| compound | symmetry | functional | CIELAB lightness L* |
|---|---|---|---|
| trigonal Ba<sub>6</sub>Cu<sub>2</sub>Au | P-31m, No. 162 | ML-r2SCAN+rVV10 | 79.7 |
| tetragonal SrBaPd<sub>2</sub> | P4/mmm, No. 123 | ML-r2SCAN | 76.1 |
| tetragonal ZnIn<sub>3</sub>Sn<sub>22</sub>B<sub>7</sub> | I4<sub>1</sub>/amd, No. 141 | ML-r2SCAN | 85.2 |
| orthorhombic V<sub>8</sub>Al<sub>3</sub> | Immm, No. 71 | ML-r2SCAN | 79.5 |
| Pd2ScZn | Pmmn | ML-r2SCAN | 74.0 |
| orthorhombic Y<sub>3</sub>Ni<sub>15</sub>AsP<sub>14</sub> | Cmcm, No. 63 | ML-r2SCAN | 74.8 |
| orthorhombic YPtAl<sub>3</sub> | Pnma, No. 62 | ML-r2SCAN | 75.9 |
| tetragonal Y<sub>3</sub>Au<sub>2</sub>Zn | P4/mmm, No. 123 | ML-r2SCAN | 72.6 |
| rhombohedral Y<sub>3</sub>Sc<sub>8</sub>Al<sub>14</sub>Pd<sub>6</sub> | R-3m, No. 166 | ML-r2SCAN | 77.8 |
| monoclinic PdInCu<sub>3</sub> | C2/m, No. 12 | ML-r2SCAN | 82.4 |
| cubic Ca<sub>3</sub>Y<sub>3</sub>Ti<sub>2</sub>Al<sub>6</sub>Cu<sub>3</sub> | F-43m, No. 216 | ML-r2SCAN | 78.3 |
| tetragonal Hf<sub>4</sub>ZnP<sub>2</sub>Bi | P4/nmm, No. 129 | ML-r2SCAN | 74.3 |
| LiTiB4 | P6/mmm | ML-r2SCAN | 67.4 |
| LaCa4Sn15 | P4/mmm | ML-r2SCAN | 92.4 |
| tetragonal divanadium nitride (V<sub>2</sub>N) | P4<sub>2</sub>/mnm, No. 136 | ML-r2SCAN | 80.4 |
| trigonal HfTiBe<sub>4</sub>Ir<sub>3</sub>Ru | P3m1, No. 156 | ML-r2SCAN | 77.6 |